Estimates, from a fitted model

Table. ML-estimated volume per atom [Å³].
BaH2CO4: 11.83
As6Ce4Pd7: 19.30
Na3Co2NbO6: 11.22
Sr0.39La1.61NiO4 (I4/mmm, tetragonal): 13.11
Ca3Ge2P0.2As3.8: 24.2
ScMo2: 17.98
Cd4O2Zr6 (P2_1/c, monoclinic): 18.30
Ge2YZn2: 18.73